Machine-learning estimates, not calculations

At the surrogate HSE06 level, a nearest-neighbor pair of a phosphorus atom occupying an oxygen site and chlorine in place of one oxygen atom in β-Ga2O3 (remark: shallow levels aren't counted) shows a transition level above valence band (+5/+4) of 0.93 eV.